At the ML-r2SCAN level, KZr5O2N4 (R-3m) (remark: without LO-TO splitting) shows a highest zone-center phonon of 591 cm-1.
At the ML-HSE06 level, a La(OH)3(10-10) slab (#176) (from the bulk band edges) shows an ionization potential of 6.45 eV.
According to ML-r2SCAN, a dilute Cr solute in Mg (Fm-3m) has a heat of solution from its element of 0.71 eV.
According to ML-r2SCAN, the (0001) surface of Sc16IrC8 (P-3m1) has a surface energy of 1.06 J/m2.
At the ML model of the study of adsorption in HSE06 (starting from r2SCAN's structures) level, a ZrInMg(001) slab (#62) shows an adsorption energy of H by HSE06 of -0.63 eV.
According to ML-HSE06 + spin-orbit coupling, the AlAs1−xPx (x = 0.25)–Ge1−xSnx (x = 0.09375) heterointerface, pseudomorphic on GaAs(110) (remark: this method failed a lab check) has a hole barrier from the first layer into the second of -1.56 eV.
At the ML-r2SCAN with HSE06 band edges level, Cl on Se's site in LaCuSe2 (P21/c) (in the growth that favours it most) (remark: further charges may be stable) shows a formation energy with Fermi level in mid gap of 0.92 eV.
At the ML-PBEsol level, the (110) surface of Zr4Sb4PdAu3 (F-43m) shows a surface energy of 1.17 J/m2.
At the ML-HSE06 level, the Ba self-interstitial in BaSi7P10 (#1) (remark: further charges may be stable) shows a transition level above valence band (+1/0) of 1.34 eV.
At the ML-HSE06 level, Sb on Ge's site in SnGeO4 (I41md) (remark: further charges may be stable) shows a transition level above valence band (+1/0) of 3.06 eV.
At the ML-r2SCAN level, a dilute As solute in Ti (Fm-3m) shows a heat of solution from its element of -1.83 eV.
At the ML-r2SCAN level, Mg3Ni4Ga4 (#217) shows a shear modulus of 47.9 GPa.
According to ML-r2SCAN, non-crystalline Sn–Zn–Ti–O (24.5 at.% Sn, 8.3 at.% Zn, 3.2 at.% Ti and 63.9 at.% O) (remark: a learned potential made the glass) has a static dielectric constant of 15.4.
At the ML-r2SCAN+D3 level, amorphous As13Ga26Ge28Te24Se9 (remark: a learned potential made the glass) shows a formation energy of -0.16 eV/atom.
According to ML-r2SCAN, Ni4B3 on GaAs(001) has an interface energy of 1.36 J/m².
At the ML-r2SCAN level, non-crystalline GaCNH (atomic ratio Ga:C:N:H = 39:14:29:18, 2.176 g/cm3) (remark: a learned potential made the glass) shows a static dielectric constant of 9.5.
At the ML-HSE06 level, a CrBiF6(100) slab (#225) (from the bulk band edges) shows an ionization potential of 8.73 eV.
According to ML-HSE06 + spin-orbit coupling, In0.375Al0.625As0.6875Sb0.3125/In0.6875Al0.3125As0.125P0.875 on GaSb(001) (remark: this method failed a lab check) has a hole barrier from the first layer into the second of 0.30 eV.
According to ML-r2SCAN+rVV10, ZrS3 (001) [P21/m] with a TaP (103) [I41md] overlayer (remark: this method failed a lab check) has a work of separation of 0.42 J/m².
According to ML-r2SCAN+rVV10 with HSE06 band edges, a Ni-for-Zn substitution in leiteite ZnAs2O4 (at the defect's most favorable μ limit) (remark: further charges may be stable) has a formation energy with Fermi level in mid gap of 0.48 eV.
According to ML-r2SCAN, a dilute Y impurity in body-centered cubic V has a heat of solution from its element of 2.64 eV.
According to ML-r2SCAN+rVV10 with HSE06 band edges, R-3m PtCoO2(0001) on P-3m1 Ge2As2Te5(0001), fit 2 (remark: this method failed a lab check) has an electron barrier of 0.03 eV.
At the ML-r2SCAN+rVV10 with HSE06 band edges level, Fm-3m Ca(110) on Pnma Sb2Se3(100) (remark: this method failed a lab check) shows an electron barrier of 0.23 eV.
According to ML-r2SCAN+rVV10 with HSE06 band edges, Li (110) on YF3 (001) has an electron barrier of 2.32 eV.